We used a machine-learned model to estimate what the named method would give for every value below; these are not calculations or measurements. Some random noise has been added.

Based on surrogate r2SCAN, the work of separation after relaxation for TiN(001) bonded to C49-type TiSi2(001) with 10.5 C atoms per square nanometre in between (remark: not checked against measurements) is estimated at 0.2 J/m2.
The pair binding energy (neutral charge states, negative if unbound) for a single Y atom replacing Si with Fe occupying one Ge site as its nearest neighbour in SiGe, according to surrogate HSE06, is about 2.5 eV.
For the nearest-neighbour pair of a vacancy left by a missing Sc atom and a single In atom replacing Sc in Sc2O3 (Ia-3), the defect-pair binding energy (all species neutral, positive for attraction) at the surrogate HSE06 level of theory is about -0.2 eV.
[surrogate r2SCAN] The relaxed work of separation (impurity left on the energetically preferred surface) for the W(110)/S-ended 211 MAX-type Ti2SC(0001) junction incorporating Ti impurities at 1.4e15 cm⁻² (remark: not checked against measurements) is 3.34 J/m2.
We report the surrogate r2SCAN interface segregation energy for interstitial N at the junction of amorphous Lu0.8Ti0.2O1.6 and Si(001) (remark: an idealized interface; a learned potential made the glass) as -1.2 eV.
This section concerns a single Se atom replacing Ge at the interface between Pt2Ga3 and Ge(001) (remark: an idealized interface), whose segregation energy (negative when the best interface site is more stable than a site inside the semiconductor) in surrogate r2SCAN is about -1.9 eV.
For Sn on a host lattice site placed at the Nb3Au2 (relaxed from COD 1510447)-on-SiGe(110) interface (remark: an idealized interface), the surrogate r2SCAN energy of segregation (dopant at the optimal interface site minus dopant in the semiconductor) is about -0.3 eV.
For the relaxed work of separation for an interface holding N at a coverage of 0.67 ML between Au(111) and MoC(10-10) (tungsten carbide structure) (remark: not checked against measurements), the surrogate r2SCAN value is 0.1 J/m².
This section concerns one Zn atom in an interstitial position sitting between the Os (hcp) film and the Si(001) surface (remark: an idealized interface), whose best-site segregation energy (interface minus semiconductor interior) in surrogate r2SCAN is about -1.68 eV.
Next is an extra Sc atom between lattice sites at the junction of Ni3Ge and Si(111) (remark: an idealized interface), where surrogate r2SCAN puts the bulk-to-interface segregation energy at about -2.39 eV.
For the nearest-neighbour configuration of Au on the Cd sublattice and an interstitial Co atom in CdTe (F-43m) (remark: all defects neutral), surrogate HSE06 gives the defect-pair binding energy as about 1.7 eV.
Estimated neutral-pair binding energy for Ta at an interstitial site directly beside an interstitial S atom in wurtzite BeO (surrogate HSE06): 4.8 eV.
Note on Cu at an interstitial site at the junction of Ni3Sb (relaxed from COD 1537947) and Si(111) (remark: an idealized interface): segregation energy (energy change on moving the dopant from inside the semiconductor to its most stable interface site) with surrogate r2SCAN is -1.87 eV.
We consider an interstitial W atom attached to a monovacancy with one Bi substituted in its first shell in Si (remark: all defects neutral), for which the surrogate HSE06 binding energy of the added interstitial is 3.2 eV.
Applied to a vacancy decorated with one C and three S on adjacent substitutional sites in Si, surrogate HSE06 gives the total binding energy (fully separated minus clustered, neutral charge states throughout) as about 8.9 eV.
